ML-r2SCAN+rVV10 gives Ba3Pt4Sb4 [Immm, #71] a ρλ product along the best axis of 19.2 ×10⁻¹⁶ Ω m². ML-DFT-r2SCAN predicts that Ba4AgZn [I422, #97] has a ρλ product along the best axis of 25.0 ×10⁻¹⁶ Ω m². ML-r2SCAN+rVV10 gives Y3Ge5Zn2 [Cmmm, #65] a ρλ product along the best axis of 16.6 ×10⁻¹⁶ Ω m². ML-DFT-r2SCAN predicts that TiNi5Ga2 [I4/mmm, #139] has a ρλ product along the best axis of 16.5 ×10⁻¹⁶ Ω m². ML-DFT-r2SCAN gives Hf3Fe4Zn [R-3m] a ρλ product along the best axis of 14.8 ×10⁻¹⁶ Ω m². ML-r2SCAN+rVV10 gives La11MgSb3N3 [P-3m1, #164] a ρλ product along the best axis of 22.2 ×10⁻¹⁶ Ω m². ML-DFT-r2SCAN predicts that BiSnO2 [R-3m, #166] has a ρλ product along the best axis of 12.7 ×10⁻¹⁶ Ω m². ML-DFT-r2SCAN predicts that Zr3Sc3Si3Ru2 [P4/mmm, #123] has a ρλ product along the best axis of 17.3 ×10⁻¹⁶ Ω m². ML-DFT-r2SCAN predicts that Au4CuZn5 [P4/mmm, #123] has a ρλ product along the best axis of 8.8 ×10⁻¹⁶ Ω m². ML-DFT-r2SCAN predicts that Ho2W2Ge2C [C2/m, #12] has a ρλ product along the best axis of 25.9 ×10⁻¹⁶ Ω m². ML-DFT-r2SCAN gives Sr2Au5Ge3 [Ibam, #72] a ρλ product along the best axis of 19.6 ×10⁻¹⁶ Ω m². ML-DFT-r2SCAN gives Pd2B [Pnma] a ρλ product along the best axis of 10.2 ×10⁻¹⁶ Ω m². ML-DFT-r2SCAN predicts that Ba2PdPt3Sb4 [P-4m2] has a ρλ product along the best axis of 14.0 ×10⁻¹⁶ Ω m². ML-r2SCAN+rVV10 predicts that Ce7Ho7Pb5S14O11 [Cmm2, #35] has a ρλ product along the best axis of 156 ×10⁻¹⁶ Ω m². ML-DFT-r2SCAN gives MnFe7Si6Ir3Rh3 [Pmm2, #25] a ρλ product along the best axis of 14.3 ×10⁻¹⁶ Ω m². ML-DFT-r2SCAN gives Ca6Cu2P9Pt16Rh12 [I-4m2] a ρλ product along the best axis of 18.0 ×10⁻¹⁶ Ω m². ML-DFT-r2SCAN predicts that LaAu4Ge [Cmcm, #63] has a ρλ product along the best axis of 15.2 ×10⁻¹⁶ Ω m². ML-DFT-r2SCAN predicts that Fe8Ge2Zn3 [Pmmn, #59] has a ρλ product along the best axis of 14.0 ×10⁻¹⁶ Ω m². ML-DFT-r2SCAN gives ZrNbAl6 [P4/mmm, #123] a ρλ product along the best axis of 26.9 ×10⁻¹⁶ Ω m². ML-DFT-r2SCAN predicts that Sc3Co [Pnma, #62] has a ρλ product along the best axis of 26.1 ×10⁻¹⁶ Ω m². ML-DFT-r2SCAN gives SrCuSc [Pnma, #62] a ρλ product along the best axis of 22.1 ×10⁻¹⁶ Ω m². ML-DFT-r2SCAN gives La6Cu6Si3Ru [F222] a ρλ product along the best axis of 29.0 ×10⁻¹⁶ Ω m². ML-DFT-r2SCAN gives SrMg4Cu [Pmma] a ρλ product along the best axis of 12.2 ×10⁻¹⁶ Ω m². ML-DFT-r2SCAN predicts that Pt2Rh4PdGa3 [P4mm, #99] has a ρλ product along the best axis of 8.6 ×10⁻¹⁶ Ω m². ML-DFT-r2SCAN predicts that Sc2Rh9Zn [P4/mmm] has a ρλ product along the best axis of 8.1 ×10⁻¹⁶ Ω m². ML-DFT-r2SCAN predicts that Zr10RuPd3 [P63/mmc] has a ρλ product along the best axis of 18.4 ×10⁻¹⁶ Ω m². ML-r2SCAN+rVV10 predicts that Ti2AsSe2 [R-3m, #166] has a ρλ product along the best axis of 16.0 ×10⁻¹⁶ Ω m². ML-DFT-r2SCAN predicts that Fe2Ni3Pt2 [C2/m, #12] has a ρλ product along the best axis of 9.4 ×10⁻¹⁶ Ω m². ML-DFT-r2SCAN predicts that ZrTa2Rh [P63/mmc, #194] has a ρλ product along the best axis of 10.6 ×10⁻¹⁶ Ω m². ML-DFT-r2SCAN gives Hf3Sc3Ti6Co4Pt2 [Pmc21, #26] a ρλ product along the best axis of 14.8 ×10⁻¹⁶ Ω m². ML-DFT-r2SCAN predicts that YRh5Si2 [Immm, #71] has a ρλ product along the best axis of 11.1 ×10⁻¹⁶ Ω m². ML-DFT-r2SCAN gives SmCuAs [P63/mmc, #194] a ρλ product along the best axis of 22.1 ×10⁻¹⁶ Ω m².